C10H16BrCuN4S2 in C2/c
functional: ML-r2SCAN+rVV10
CBM effective mass: 5 m0